| Crystal | Symmetry | Case | Theory | E_vac − E_VBM [eV] |
|---|---|---|---|---|
| RhSbS | P213, no. 198 | (100) surface | ML-r²SCAN+rVV10 | 5.06 |
| C6H6O2S | P21/c | (10-1) surface | ML-r2SCAN meta-GGA | 5.35 |
| W3RhYSe12 | R-3, no. 148 | (01-12) surface | ML-r2SCAN meta-GGA | 5.63 |
| NiSc2Se4 | Fd-3m, no. 227 | (111) surface | ML-r²SCAN+rVV10 | 4.87 |